Approximate values: calculated results with some random noise added.

As for a defect pair of interstitial H and Ge-site Al in α-quartz germanium dioxide (P3121), the binding energy ((Al_Ge-H_i)⁺ from Al_Ge⁰ + H_i⁺, positive = bound) with approximate hybrid DFT (HSE06) comes out at about 0.53 eV.
In the case of a defect pair of a missing O atom and Zr-site La in monoclinic zirconia (P21/c), the binding energy ((La_Zr-V_O)⁻ from La_Zr⁻ + V_O⁰, positive = bound) from approximate PBE0 is 0.10 eV.
The approximate hybrid DFT (HSE06) prediction for the binding energy (E_F = E_v + E_g/2, positive = bound) of Al on Hf's site next to F on O's site in monoclinic HfO2 (P21/c) is about 1.17 eV.
Approximate DFT (r2SCAN) | Sn on Hf's site next to Y on Hf's site in monoclinic HfO2 (P21/c) | binding energy ((Sn_Hf-Y_Hf)³⁻ from Sn_Hf²⁻ + Y_Hf⁻, positive = bound) | about -0.53 eV
According to approximate hybrid DFT (HSE06), the binding energy ((W_Hf-O_i)²⁻ from W_Hf⁰ + O_i²⁻, positive = bound) for W on Hf's site next to interstitial O in HfZrO4 (Pc, an ordered alloy) equals 0.29 eV.
The approximate hybrid DFT (HSE06) functional places the binding energy ((Mg_Si-V_Si)²⁻ from Mg_Si²⁻ + V_Si⁰, positive = bound) for a defect pair of a missing Si atom and Si-site Mg in 4H-silicon carbide (P63mc) (remark: Mg_Si–v_Si(-2) can rearrange into a lower defect; Mg_Si–v_Si can rearrange into a lower defect; v_Si can rearrange into a lower defect) at -0.52 eV.
